Surrogate-model predictions

α-Al2O3, chromium interstitial paired with a H_i interstitial; estimated HSE06; energy released by the reaction Cr_i(+1) + H_i(-1) → Cr_i–H_i(0) 1.82 eV